This document contains no calculations or measurements, only machine-learned estimates of what each named method would give. Some random noise has been added.

The ML-HSE06 value of the pair binding energy (energy of the isolated neutral defects minus that of the neutral pair) for H substituting for C in the first coordination shell of an interstitial Co atom in 4H-SiC is 4.8 eV.
Next is TiAl(101) on olivine-type BeAl2O4(101) with 1.1e15 atoms/cm² of C trapped beneath the film (remark: not checked against measurements), where ML-r2SCAN puts the work of separation after relaxation at about 1.4 J/m2.
The predicted bulk-to-interface transfer energy (dopant energy at the best interface site minus that in the semiconductor) for the PdIn/SiGe(001) heterointerface hosting substitutional In (remark: an idealized interface), using ML-r2SCAN, is -0.9 eV.
Turning to the Pd(111)/baddeleyite-type ZrO2(-111) interface after the addition of Cl at 3/4 monolayer coverage (remark: this method failed a lab check: a work of adhesion's change between two substrates), the ML-r2SCAN+rVV10 work of separation amounts to about 0.8 J/m².
The value we adopt for the ML-r2SCAN+rVV10 work of adhesion (energy per area to part the interface into relaxed surfaces, leaving the impurity where the energy is lower) of Sn(100) in contact with ZnO(10-10) (wurtzite structure) across an interface containing 6.0e14 Al atoms per square centimetre (remark: this method failed a lab check: a work of adhesion's change between two substrates) is about 1.4 J/m².
The minimum segregation energy (interface minus semiconductor interior, at the most favourable site) obtained with ML-r2SCAN for one Li atom in an interstitial position at the interface that Ge(001) forms with Mo3Si (remark: an idealized interface) is -0.5 eV.
System: Ta at an interstitial site attached to a vacancy whose nearest neighbours include three Zn in Ge (Fd-3m); functional: ML-HSE06; trapping energy (energy released when the neutral cluster binds one more neutral interstitial): 2.24 eV.
If ML-r2SCAN is used for the C-on-Ge substitution at the boundary between Ge(001) and a film of Nb5Si3 (relaxed from COD 1528784) (remark: an idealized interface), the resulting segregation energy per atom (most stable interface position minus a position inside the semiconductor) is about -1.8 eV.
ML-r2SCAN puts the relaxed separation energy per unit area for a layer of TiN(001) on a substrate of NiGe(210) (MnP structure) with 8.0e14 atoms/cm² of N sandwiched between them (remark: not checked against measurements) at about 0.6 J/m2.
ML-HSE06 puts the defect-defect binding energy for a single Cl interstitial paired with Sr substituting for Si at nearest-neighbour distance in Si (Fd-3m) (remark: all defects neutral) at 2.3 eV.
The predicted interstitial binding energy (relative to the existing neutral cluster and a distant neutral interstitial, positive if bound) for the complex formed when Na at an interstitial site joins a complex of one vacancy and three Zn on adjoining lattice sites in Si (Fd-3m), using ML-HSE06, is 2.6 eV.
Evaluating the segregation energy (energy change on moving the dopant from inside the semiconductor to its most stable interface site) for S on the Ge sublattice at the Ge(001) face beneath a layer of amorphous Ga2O3 (remark: an idealized interface; a learned potential made the glass) with ML-r2SCAN gives about -1.0 eV.
The ML-r2SCAN number for the interface segregation energy (referenced to the dopant inside the semiconductor, negative if the best interface site attracts it) of the Lu/SiGe(110) interface with the Co_i defect (remark: an idealized interface) is -2.4 eV.
The short answer is that the ML-r2SCAN+rVV10 relaxed film-substrate work of separation for a layer of CuPd(110) on a substrate of HfO2(101) (tetragonal zirconia structure) with Cl at a dose of 1.0e15 cm^-2 sandwiched between them (remark: this method failed a lab check: a work of adhesion's change between two substrates) is 0.61 J/m2.
